Within ML-r2SCAN+rVV10, antimonene monolayer supported on TaN (100) is found to have a unrelaxed work of separation of 2.28 J/m².
monolayer MoSe2 on Mo(110) was studied in ML-r2SCAN+rVV10, where its unrelaxed work of separation equals 1.56 J/m².
Within ML-r2SCAN+rVV10, monolayer phosphorene on Cu(100) is found to have a unrelaxed work of separation of 1.61 J/m².
ZrS₂ monolayer supported on Bi (011̄2) was studied in ML-r2SCAN+rVV10, where its unrelaxed work of separation equals 0.38 J/m².
Within ML-r2SCAN+rVV10, ZrS₂ monolayer supported on TiN (100) is found to have a unrelaxed work of separation of 1.13 J/m².
WS₂ monolayer supported on Ag (110) was studied in ML-r2SCAN+rVV10, where its unrelaxed work of separation equals 0.70 J/m².
Within ML-r2SCAN+rVV10, monolayer GeSe on Ag(110) is found to have a unrelaxed work of separation of 0.97 J/m².
Within ML-r2SCAN+rVV10, MoS₂ monolayer supported on PdTe₂ is found to have a unrelaxed work of separation of 0.28 J/m².
PdS₂ monolayer supported on HfSiS was studied in ML-r2SCAN+rVV10, where its unrelaxed work of separation equals 0.29 J/m².
Within ML-r2SCAN+rVV10, PbI₂ monolayer supported on NbN (100) is found to have a unrelaxed work of separation of 1.02 J/m².
Within ML-r2SCAN+rVV10, SnO monolayer supported on HfTe₂ is found to have a unrelaxed work of separation of 0.20 J/m².
BiOCl monolayer supported on Tl (0001) was studied in ML-r2SCAN+rVV10, where its unrelaxed work of separation equals 0.33 J/m².